crystal; space group; case; functional; remark; result
a-W₃₈Si₃₄Se₂₈ (at.%); -; -; ML-r2SCAN meta-GGA; a learned potential made the glass; static k value 15
Ti; I41/amd; dilute Sb solute; ML-r2SCAN meta-GGA; -; solution energy relative to the elemental solute -1.5 eV
monoclinic In₅KS₈; C2/m; -; ML-HSE06 hybrid DFT; -; high-frequency relative permittivity 6.0
interface of β-(AlₓGa₁₋ₓ)₂O₃ (x = 0.25) with β-Al₀.₇₅In₀.₅Ga₀.₇₅O₃, (001) orientation, at the in-plane lattice constant of β-Al₀.₅Ga₁.₅O₃; -; -; an ML model of a dielectric-dependent hybrid with spin–orbit coupling; this method failed a lab check; conduction band discontinuity ΔE_c (positive if higher in β-Al₀.₇₅In₀.₅Ga₀.₇₅O₃) -0.4 eV
tetragonal Co₃Fe₇; P4̄m2; -; ML-r2SCAN meta-GGA; -; predicted E_g 0.0 eV
tetragonal ZnCo₁₂Ti₃; P4/mmm; -; ML-r2SCAN meta-GGA; -; formation enthalpy -0.1 eV atom⁻¹
Mo(110) on Sr-ended SrHfO3(101) (orthorhombic perovskite structure); -; -; ML-r²SCAN+rVV10 with HSE06 band edges; -; electron barrier height 1.8 eV
Ca₂N/ML WSi₂N₄; -; -; ML-r²SCAN+rVV10; -; W_ad (unrelaxed) 0.8 J/m2
La₃Ti on top of SiO₂; -; -; ML-r2SCAN meta-GGA; a learned potential made the glass; W_sep (unrelaxed) 2.9 J/m2
monoclinic SrSO₃; P2₁/m; -; ML-r²SCAN+rVV10; -; predicted E_g 4.9 eV
orthorhombic RhLaO₃; -; hydrogen in an interstitial position (Hᵢ); ML-HSE06 hybrid DFT; further charges may be stable; trap level E_t − E_v (1+/0) 1.8 eV
La17Se24; I-4; (001) surface; ML-RPBE; -; adsorption energy of atomic nitrogen at the GGA-RPBE level -0.3 eV
orthorhombic InBiSe₃; C222₁; -; ML-r2SCAN meta-GGA; -; ε_elec from r2SCAN 11
tetragonal TiZrPb₂O₆; P4mm; hydrogen in an interstitial position (Hᵢ); ML-r²SCAN with HSE06 band edges; further charges may be stable; trap level E_t − E_v (1+/0) 2.9 eV
tetragonal Cd₃Nb₄Te₂O₁₇; I4̄2m; -; ML-HSE06 hybrid DFT; -; high-frequency relative permittivity 4.8
monoclinic C₈H₈Cu₂N₈; P2₁/c; vacancy on the hydrogen sublattice (V(H)); ML-HSE06 hybrid DFT; further charges may be stable; trap level E_t − E_v (0/1-) 2.8 eV